Machine-learning estimates, not calculations

β-Ga2O3, Y occupying one Ga site paired with one C atom in an interstitial position at nearest-neighbour distance by surrogate HSE06 → binding energy of the neutral pair 0.29 eV